We used a machine-learned model to estimate what the named method would give for every value below; these are not calculations or measurements. Some random noise has been added.

Going by ML-estimated r2SCAN, the bulk-to-interface transfer energy (dopant energy at the best interface site minus that in the semiconductor) for H at an interstitial site sitting between the Mo (bcc) film and the Si(111) surface (remark: an idealized interface) should be about -1.6 eV.
The ML-estimated r2SCAN result for the relaxed separation work (lower of the values for leaving the impurity on the film or on the substrate) of Ni(001)/TiO2-ended cubic perovskite-type SrTiO3(001) with 0.62 ML of B between film and substrate (remark: not checked against measurements) is 2.13 J/m2.
Estimated neutral-state binding energy for the nearest-neighbour pair of Pd at an interstitial site and substitutional As in Si (ML-estimated HSE06): 0.6 eV.
The ML-estimated HSE06 number for the pair binding strength (energy by which the neutral pair lies below its separate neutral constituents) of the Bi_O substitutional defect and Cd occupying one Sr site on neighbouring sites in tetragonal SrTiO3 is 2.3 eV.
The ML-estimated r2SCAN result for the bulk-to-interface transfer energy (dopant energy at the best interface site minus that in the semiconductor) of one Se atom in place of a host Si atom at the plane of contact between amorphous ScTaO4 and Si(001) (remark: an idealized interface; a learned potential made the glass) is about -2.4 eV.
The entry for one vanadium atom adsorbed on the sheet and Pt substituting for Mo side by side in monolayer MoSe2 records the ML-estimated HSE06 neutral complex binding energy as 3.3 eV.
Applied to the Ag-on-Si substitution directly beside the Pt-on-Si substitution in SiGe, ordered as zinc blende (the real alloy is random), ML-estimated HSE06 gives the neutral complex binding energy as 0.3 eV.
Going by ML-estimated r2SCAN, the bulk-to-interface transfer energy (dopant energy at the best interface site minus that in the semiconductor) for a single P atom replacing Si at the boundary between SiGe(110) and a film of V3Si (A15) (remark: an idealized interface) should be about -1.8 eV.
Method: ML-estimated r2SCAN; property: solute segregation energy (energy with the dopant at its preferred interface site less that with it in the semiconductor); structure: the CoSi/Si(110) heterointerface hosting a single Zn atom replacing Si (remark: an idealized interface); value: about -1.6 eV.
With ML-estimated HSE06, the binding energy (separated minus paired, all defects neutral) for substitutional F on the P site paired with Zn on the In sublattice at nearest-neighbour distance in zinc-blende InP is about 1.6 eV.
For an extra Al atom between lattice sites at the plane of contact between ErSb and SiGe(110) (remark: an idealized interface), the ML-estimated r2SCAN segregation energy (best interface site versus semiconductor bulk, negative values favour pile-up) is -3.2 eV.
Within the ML-estimated HSE06 approximation, the binding energy (drop in energy from two distant neutral defects to one neutral pair) for a defect pair in 3C-SiC with an interstitial Ti atom next to the Ta-on-Si substitution takes the value 0.8 eV.
Method: ML-estimated HSE06; property: pair stabilization energy (energy saved by combining two neutral defects into a neutral complex); structure: a single S atom replacing O immediately neighbouring an interstitial vanadium atom in hafnon, HfSiO4; value: about 0.4 eV.
For the Au interstitial at the junction of Y3Ge5 and Si(111) (remark: an idealized interface), ML-estimated r2SCAN gives the segregation energy (dopant energy at the best interface site minus that inside the semiconductor) as about -1.2 eV.
Note on the C-on-Si substitution placed at the RhGe (MnP type)-on-SiGe(110) interface (remark: an idealized interface): energy of segregation (dopant at the optimal interface site minus dopant in the semiconductor) with ML-estimated r2SCAN is -1.04 eV.
Within the ML-estimated r2SCAN approximation, the segregation energy (final minus initial energy as the dopant leaves the semiconductor interior for the best interface site) for a single Na interstitial where Mo3Ge meets Si(110) (remark: an idealized interface) takes the value -1.50 eV.
Note on litharge-type SnO containing interstitial Au and an empty Sn lattice site as nearest neighbours: neutral-pair binding energy with ML-estimated HSE06 is 1.0 eV.
